Estimates for ideal, clean interfaces

Task: estimate the ML-estimated r²SCAN+rVV10 result for Na2HgO2(001) [I4/mmm] with a ZnS(100) [F-43m] overlayer.
Answer: work per unit area to separate the interface into two free surfaces 0.7 J/m2

Task: estimate the ML-estimated r²SCAN+rVV10 result for ZrRh3(110) [Pm-3m] with a ZrN(100) [Fm-3m] overlayer.
Answer: work per unit area to separate the interface into two free surfaces 3.29 J/m2

Q: What does ML-estimated r²SCAN+rVV10 give for Ni(001) on top of Si-ended V3Si(111) (A15 type) (remark: this method has passed no lab check, and failed one on pairs that react)?
A: The reversible work per unit area to separate the interface into two free surfaces is 4.59 J/m2.

Task: estimate the ML-estimated r²SCAN+rVV10 result for Cmcm YSi(010) on Cmcm CrB(021).
Answer: work per unit area to separate the interface into two free surfaces 3.32 J/m2

Task: estimate the ML-estimated r²SCAN+rVV10 result for P21212 Pd7Se4(010) on Pnma Ca2GeO4(100) (remark: this method failed a lab check: work of separation).
Answer: work per unit area to separate the interface into two free surfaces 1.15 J/m2

Task: estimate the ML-estimated r²SCAN+rVV10 result for FeP2(001) [Pnnm] with a MgAl2O4(111) [Fd-3m] overlayer.
Answer: work per unit area to separate the interface into two free surfaces 2.52 J/m2

Task: estimate the ML-estimated r²SCAN+rVV10 result for Hf2S(10-12) [P6_3/mmc] with an Os(10-10) [P6_3/mmc] overlayer.
Answer: work per unit area to separate the interface into two free surfaces 4.8 J/m2

Task: estimate the ML-estimated r²SCAN+rVV10 result for PrPt2(100) [Fd-3m] with an InTe(100) [Fm-3m] overlayer.
Answer: work per unit area to separate the interface into two free surfaces 1.83 J/m2